Estimates from a network trained on simulations for real and hypothetical materials

- Cu3Ti2O7 (Fmm2), Cu and Ti on each other's sites, charge: 0: ML-DFT-r2SCAN energy required to interchange two atoms on nearby lattice sites 0.98 eV
- Li4Ag5CuCd4In8Al2S24 (P-4): ML-DFT-r2SCAN r2SCAN electronic dielectric constant 5.81
- AgMgInTe3 (C2221), Ag on In's site: ML-r2SCAN+rVV10 with HSE06 band edges (remark: further charges may be stable) acceptor ionization energy (0/-1) 0.34 eV
- orthorhombic CrPd₆Cu₅ (Cmmm, No. 65): ML-DFT-r2SCAN estimated energy band gap 0.00 eV
- monoclinic BaMg₃CdGeTe₄Se₃ (P2₁, No. 4), 300 K: ML-r2SCAN+rVV10 κ_L (isotopically pure) 0.69 W/(m K)
- monoclinic OsMoN₄H₂ (Pm, No. 6), (101) facet: ML-r2SCAN+rVV10 γ_surf 1.61 J/m²
- monoclinic Na₂Se₂S₇ (C2/m, No. 12): ML-DFT-r2SCAN estimated energy band gap 1.57 eV
- amorphous Si88Sc12 oxide: ML-DFT-r2SCAN (remark: a learned potential made the glass) formation energy E_f -2.99 eV atom⁻¹
- tetragonal ScTaCoRu (P4mm, No. 99): ML-DFT-r2SCAN estimated energy band gap 0.00 eV
- rhombohedral GaGeSe (R3̄m, No. 166), (0001) facet: ML-r2SCAN+D4 ionisation energy 5.19 eV
- amorphous gallium-silicon-antimony-tellurium (18 at.% Ga, 13 at.% Si, 14 at.% Sb and 55 at.% Te): ML-DFT-HSE06 (remark: a learned potential made the glass) estimated bandgap without tail states 1.62 eV
- monoclinic La₂CuMgO₅ (C2/c, No. 15), (011) facet: ML-r2SCAN+U ionisation energy 4.68 eV